Estimates from a network trained on simulations for possibly hypothetical materials (not simulated directly):

We ran ML-r2SCAN with HSE06 band edges on the YAu/c-BN(110) contact (remark: this method failed a lab check) and found that its electron Schottky barrier is 2.6 eV.
We ran ML-r2SCAN with HSE06 band edges on the PdCu3/N-terminated diamond(001) contact (remark: this method failed a lab check) and found that its electron Schottky barrier is 3.3 eV.
When the YH2/Si(110) contact, with interfacial Ag is calculated with ML-r2SCAN with HSE06 band edges (remark: this method failed a lab check), the electron Schottky barrier is 0.4 eV.
We ran ML-r2SCAN with HSE06 band edges on the WRh3/diamond(111) contact (remark: this method failed a lab check) and found that its electron Schottky barrier is 4.3 eV.
We ran ML-r2SCAN with HSE06 band edges on the YPt2/GaP(110) contact (remark: this method failed a lab check) and found that its electron Schottky barrier is 1.2 eV.
When YRh5 on GaSb(001) is calculated with ML-r2SCAN with HSE06 band edges (remark: this method failed a lab check), the electron Schottky barrier is 0.3 eV.
We ran ML-r2SCAN with HSE06 band edges on the Pd/Ge(001) contact (remark: this method failed a lab check) and found that its electron Schottky barrier is 0.6 eV.
We ran ML-r2SCAN with HSE06 band edges on the CrSi/Si(110) contact (remark: this method failed a lab check) and found that its electron Schottky barrier is 0.5 eV.
We ran ML-r2SCAN with HSE06 band edges on TiRh3 on AlGaSb2(110) (remark: this method failed a lab check) and found that its electron Schottky barrier is 0.5 eV.
When the PtGa2/AlN(000-1) contact is calculated with ML-r2SCAN with HSE06 band edges (remark: this method failed a lab check), the electron Schottky barrier is 2.9 eV.
When the YAg/GaN(10-10) contact is calculated with ML-r2SCAN with HSE06 band edges (remark: this method failed a lab check), the electron Schottky barrier is 0.8 eV.
When the Y5Sn3/Si(110) contact, with interfacial Ba is calculated with ML-r2SCAN with HSE06 band edges (remark: this method failed a lab check), the electron Schottky barrier is 0.4 eV.
We ran ML-r2SCAN with HSE06 band edges on the HfRh3/GaN(000-1) contact (remark: this method failed a lab check) and found that its electron Schottky barrier is 1.2 eV.
When the TaC/Ge(001) contact is calculated with ML-r2SCAN with HSE06 band edges (remark: this method failed a lab check), the electron Schottky barrier is 0.6 eV.
We ran ML-r2SCAN with HSE06 band edges on the NbIr3/ZnSe(001) contact (remark: this method failed a lab check) and found that its electron Schottky barrier is 1.4 eV.
We ran ML-r2SCAN with HSE06 band edges on the TaSn2/c-BN(110) contact (remark: this method failed a lab check) and found that its electron Schottky barrier is 2.7 eV.
We ran ML-r2SCAN with HSE06 band edges on the NbNi3/diamond(111) contact (remark: this method failed a lab check) and found that its electron Schottky barrier is 4.3 eV.
We ran ML-r2SCAN with HSE06 band edges on YIr on AlSb(001) (remark: this method failed a lab check) and found that its electron Schottky barrier is 0.7 eV.
When the NiSi/β-Ga2O3(100) contact is calculated with ML-r2SCAN with HSE06 band edges (remark: this method failed a lab check), the electron Schottky barrier is 0.3 eV.
When the Co2Si/Si(111) contact, with interfacial As is calculated with ML-r2SCAN with HSE06 band edges (remark: this method failed a lab check), the electron Schottky barrier is 0.4 eV.
We ran ML-r2SCAN with HSE06 band edges on the Rh2Sb/c-BN(110) contact (remark: this method failed a lab check) and found that its electron Schottky barrier is 3.0 eV.
When the Sm/3C-SiC(001) contact is calculated with ML-r2SCAN with HSE06 band edges (remark: this method failed a lab check; 4f levels left out), the electron Schottky barrier is 0.5 eV.
When V5Si3 on BP(110) is calculated with ML-r2SCAN with HSE06 band edges (remark: this method failed a lab check), the electron Schottky barrier is 1.3 eV.
We ran ML-r2SCAN with HSE06 band edges on the Ni2B/AlGaAs2(110) contact (remark: this method failed a lab check) and found that its electron Schottky barrier is 0.8 eV.